P63mc GaN(11-20) on top of P3m1 CuScS2(11-20) by ML-r2SCAN+rVV10 with HSE06 band edges -> Ev(film) - Ev(substrate) -1.34 eV